Estimated by a model fitted to DFT

## baddeleyite-type HfO2, calcium substitutional on hafnium adjacent to a phosphorus substitutional on hafnium (Ca_{Hf}–P_{Hf})
estimated HSE06 results
remark: shallow levels aren't counted
transition level above valence band (+2/+1): 0.21 eV

## theta-Al2O3 (space group C2/m), Ca on Al's site next to Hf on Al's site
ML-predicted HSE06 results
remark: shallow levels aren't counted
transition level above valence band (+2/+1): 0.07 eV

## sinoite (Si2N2O), tungsten substitutional on silicon adjacent to a nitrogen interstitial (W_{Si}–N_{i})
ML-predicted HSE06 results
remark: shallow levels aren't counted
transition level above valence band (+1/0): 2.79 eV

## AlN, chlorine substitutional on nitrogen adjacent to an oxygen substitutional on nitrogen (Cl_{N}–O_{N})
surrogate HSE06 results
remark: shallow levels aren't counted
transition level above valence band (+3/+1): 3.8 eV

## alpha-quartz SiO2 (space group P3221), Al on Si's site next to Ga on O's site
ML-predicted HSE06 results
remark: shallow levels aren't counted
transition level above valence band (+1/0): 3.16 eV

## InP, interstitial hydrogen adjacent to interstitial sodium (H_{i}–Na_{i})
ML-predicted HSE06 results
remark: shallow levels aren't counted
transition level above valence band (+2/0): 0.87 eV

## zinc-blende SiC, fluorine substitutional on silicon adjacent to a sulfur substitutional on carbon (F_{Si}–S_{C})
ML-estimated HSE06 results
remark: shallow levels aren't counted
transition level above valence band (0/-1): 2.18 eV

## α-quartz GeO2 (space group P3121), Al on Ge's site next to Mg on Ge's site
ML-HSE06 results
remark: shallow levels aren't counted
transition level above valence band (+2/+1): 0.37 eV

## HfZrO4 (space group Pc), La on Hf's site next to a vacancy of Hf, an ordered alloy
ML-predicted HSE06 results
remark: shallow levels aren't counted
transition level above valence band (-2/-3): 1.91 eV

## monoclinic ZrO2 (space group P21/c), Lu on Zr's site next to interstitial Cr
ML-predicted HSE06 results
remark: shallow levels aren't counted
transition level above valence band (0/-1): 4.17 eV